Crystal & Space group & Case & Theory & Remark & Result \\
\hline
Au2AgSr5 & No. 140 & - & ML-r2SCAN & - & states at the Fermi level 0.610 per eV per atom \\
ordered In0.5Ga0.5N & No. 26 & substitutional zinc impurity at the indium site (Zn_In) & ML-HSE06 & further charges may be stable & transition level below conduction band (0/-1) 1.45 eV \\